Output of a DFT surrogate (not first-principles results):

Pd2AgTe6(11-20) slab (space group P-31m, No. 162) by ML-optB86b-vdW => work function 4.9 eV
Hf3S2(10-15) slab (space group P6_3/mmc, No. 194) by ML-DFT-r2SCAN => work function 3.7 eV